Estimated by a model fitted to DFT

formula  space group  case  method  remark  result
wurtzite GaN  P63mc  Cl on N's site next to Mo on Ga's site  ML-predicted HSE06  shallow levels aren't counted  transition level ε(+4/+3) measured from the VBM 0.59 eV
α-alumina  R-3c  Cd at the Al position neighboring P at the Al position (Cd_Al–P_Al)  ML-HSE06  shallow levels aren't counted  transition level ε(-1/-3) measured from the VBM 6.44 eV
m-hafnium oxide  -  Nb at the Hf position neighboring the Cu interstitial (Nb_Hf–Cu_i)  ML-predicted HSE06  shallow levels aren't counted  transition level ε(+3/+2) measured from the VBM 2.08 eV
4H-silicon carbide  -  Al at the Si position neighboring Al at the Si position (Al_Si–Al_Si)  surrogate HSE06  shallow levels aren't counted  transition level ε(-1/-2) measured from the VBM 0.83 eV